None of the values below was calculated or measured; each is a machine-learned estimate of what the named method would yield. Some random noise has been added.

ML-predicted DFT-r2SCAN predicts the energy of segregation (dopant at the optimal interface site minus dopant in the semiconductor) for bismuth substituting for Ge at the interface between ScPd₃ and Ge(111) (remark: an idealized interface) to be about -1.4 eV.
For one niobium atom in an interstitial position where V₃Si meets SiGe(001) (remark: an idealized interface), the ML-predicted DFT-r2SCAN interface segregation energy is -2.5 eV.
The value we adopt for the ML-predicted DFT-r2SCAN segregation energy (energy change on moving the dopant from inside the semiconductor to its most stable interface site) of the Cu/Si(110) interface with the Al_Si substitutional defect (remark: an idealized interface) is -0.6 eV.
Turning to the titanium interstitial at the boundary between Si(001) and a film of Ni₃Ge (remark: an idealized interface), the ML-predicted DFT-r2SCAN interfacial dopant segregation energy amounts to -1.5 eV.
As for the Cr_i defect at the a-HfO₁.₂₂N₀.₅₂/SiGe(001) interface (remark: an idealized interface; a learned potential made the glass), the segregation energy (minimum dopant energy over interface sites minus its energy within the semiconductor) with ML-predicted DFT-r2SCAN comes out at about -0.80 eV.
The predicted solute segregation energy (energy with the dopant at its preferred interface site less that with it in the semiconductor) for the Zn_i defect sitting between the ZrSi film and the Ge(001) surface (remark: an idealized interface), using ML-predicted DFT-r2SCAN, is -2.7 eV.
